Estimates, from a fitted model

# ML-estimated incompressibility [GPa]; ML-estimated Young's modulus [GPa]; ML-estimated Debye temperature Θ_D [kelvins]
Ho0.6Ca0.4MnS3 69, 82, 308
Mo4P (Pm-3m) 260, 280, 392
Nb0.77Ta0.23 170, 110, 256
SnH2SO5 29, 43.9, 307
In1.98Ag0.02S2.95 58, 57, 243
Sb3O 48, 62, 214
Ba3AlH9 35, 53, 298
La6Be2Zn6Se17 56, 73, 238
K2NaHoF6 (Fm-3m) 39, 52, 323
LaSiPd5 (P63/mmc) 140, 145, 294
ruthenium dinitride (RuN2) 340, 508, 709
calcium peroxide (CaO2) 110, 138, 556
europium(II) sulfate (EuSO4) 76, 96, 371
CaAl2F8 79, 109, 520
Al2CuS4 90, 86, 375
Nb6P5 180, 262, 474
lutetium(III) telluride (Lu2Te3) (R-3c) 41, 58, 181
Be7CdO12 130, 149, 655
K3RuO3 37, 42.5, 267
Cr2SnO4 130, 148, 409
Mg0.975Al0.0816Cr0.0204Si0.922O2.974 150, 224, 791
Sm0.8Tb0.2 38, 50, 161
Sr8B5BrN10 68, 77, 342
SrTe2 36, 51, 197